Estimated by a model fitted to DFT

ML-predicted r²SCAN+rVV10 predicts that Im-3m Ir3Ge7(110) on Fm-3m Ni(111) has an ideal work of separation (W<sub>sep</sub>) of 3.4 J/m2. ML-predicted r²SCAN+rVV10 predicts that Pnma IrGe(011) on Pm-3m BaNbO<sub>3</sub>(100) has an ideal work of separation (W<sub>sep</sub>) of 1.7 J/m2.